At the ML-r2SCAN+U level, Ca2ReSbO6 in P21/m (at 300 K) shows a kL (no isotope scattering) of 4 W/m·K. According to ML-r2SCAN with HSE06 band edges, Zr on β-Ga2O3(-201) (remark: this method failed a lab check) has an n-type SBH of -0.2 eV. According to ML-r2SCAN+U+rVV10, Ni(N2H5)2(SO4)2 (nickel hydrazinium sulfate) in No. 2 (remark: without LO-TO splitting) has an ω_max(Γ) of 3511 cm-1. According to ML-HSE06 hybrid DFT, As on Se's site in Rh2Ge3Se3 in R-3 (remark: further charges may be stable) has a charge-state transition level (0/−1) referenced to the VBM of 0.0 eV. At the ML-DD-RSH-CAM level, a Sc vacancy defect in Rb3CeSc2Se6 in No. 63 (remark: further charges may be stable) shows a charge-state transition level (0/−1) referenced to the VBM of 1.6 eV. At the ML-HSE06 hybrid DFT level, PTe in No. 2 shows an estimated energy gap of 1.2 eV. According to ML-r2SCAN meta-GGA, Sr3Au4S2 in No. 12 has an estimated energy gap of 0.0 eV. According to ML-r2SCAN meta-GGA, Hg2Mo2O7 in No. 13 (evaluated at temperature T = 300 K) has a kL (no isotope scattering) of 1.7 W/m·K. At the ML-r2SCAN+rVV10 level, orthorhombic CsO(011) with an orthorhombic CaCl2(010) overlayer (remark: this method failed a lab check) shows a separation work of 0.1 J m⁻². At the ML-r2SCAN meta-GGA level, a neutral O vacancy defect in Sr3TeO6 (strontium orthotellurate) in No. 2 (oxygen chemical potential at its upper limit) shows an energy of formation of 3.6 eV. At the ML-r2SCAN meta-GGA level, 4H-SiC(0001) with a Ni2Ge overlayer shows an interfacial energy of 1.5 J m⁻². According to ML-r2SCAN meta-GGA, the Si impurity in HCP Co at T = 400 K has an intergranular segregation free energy of -0.3 eV. According to ML-r2SCAN meta-GGA, the (10-11) surface of Zr2TaC2 in R-3m has a workfunction of 3.5 eV. According to ML-HSE06+SOC, In0.4375Ga0.5625As0.6875P0.3125/In0.625Al0.375As on InP(001) (remark: this method failed a lab check) has a CBO (In0.625Al0.375As relative to In0.4375Ga0.5625As0.6875P0.3125) of 0.2 eV. At the ML-r2SCAN+rVV10 level, titanium bismuth zirconium oxide glass (Ti0.5Bi0.3Zr0.2O1.85) (remark: a learned potential made the glass) shows an E of 96 GPa. According to ML-r2SCAN meta-GGA, the (111) surface of CdGa2Al2N7 in P21/m has an ionization potential of 4.8 eV. According to ML-r2SCAN+rVV10, Tl5Nb3Se6 in No. 157 has a direction-averaged coefficient of linear thermal expansion (CLTE) at 300 K of 16 10⁻⁶/K. According to ML-r2SCAN+rVV10 with HSE06 band edges, the Mo(100)/ML Sb2Te3 junction (remark: this method failed a lab check) has an n-type SBH of -0.2 eV. According to ML-r2SCAN+rVV10, CaMgMo6S8 in No. 1 has an estimated energy gap of 1.4 eV. At the ML-r2SCAN+rVV10 level, bilayer MnTe (remark: this method failed a lab check) shows an interfacial work of separation of 0.32 J m⁻². According to ML-HSE06 hybrid DFT, a Se vacancy defect in TaSe2Cl2 in No. 71 (remark: further charges may be stable) has a charge-state transition level (+1/0) referenced to the VBM of 0.1 eV. At the ML-r2SCAN meta-GGA level, a-SiO2/(Lu,Pm)Ox/a-HfO2 (Lu:Pm = 50:50 in the interlayer) (remark: a learned potential made the glass; this method failed a lab check; the HfO2 is largely crystalline) shows a ΔVt of -0.40 V. According to an ML model of the study of a defect (r2SCAN+rVV10, against HSE06's band edges, with one trapped carrier's self-interaction removed), Y incorporated on the Po sublattice in Sr2Al4PoTe7 in No. 5 (remark: further charges may be stable) has a defect formation energy at mid-gap under the most favorable growth conditions of 2.7 eV. At the ML-r2SCAN+U+rVV10 level, Co(F2SeO3)2Cl2·2H2O in No. 14 shows a formation energy per atom of -1.1 eV atom⁻¹. At the ML-RPBE level, a (111)-oriented surface of face-centered cubic nickel shows a RPBE Ead(OOH) of 3.4 eV. At the ML-r2SCAN+rVV10 level, Fm-3m Pt(100) on Fm-3m PbPo(110) (remark: this method failed a lab check) shows a separation work of 2.4 J m⁻². According to ML-r2SCAN+rVV10, Bi(0001) on top of FeSi-type RhSi(110) (remark: this method failed a lab check) has an ideal work of separation (W_sep) of 0.9 J m⁻². At the ML-r2SCAN meta-GGA level, YPb3 on Ge(111) shows an interfacial energy of 0.1 J m⁻². At the ML-r2SCAN+U level, Sr3Ni3PdO8 in No. 1 (remark: without LO-TO splitting) shows an ω_max(Γ) of 606 cm-1. At the ML-HSE06 hybrid DFT level, Al6UO12 in No. 148 shows an estimated energy gap of 3.5 eV. According to ML-r2SCAN with HSE06's shift, silicon aluminum germanium oxide glass (Si0.48Al0.29Ge0.23O1.855) (remark: a learned potential made the glass; this method failed a lab check) has an estimated Tauc-plot optical bandgap of 5.4 eV. At the ML-HSE06 hybrid DFT level, a (011)-oriented surface of Ba4Sr2Sn7Sb12P2 in No. 14 (from the bulk band edges) shows an ionization potential of 4.2 eV.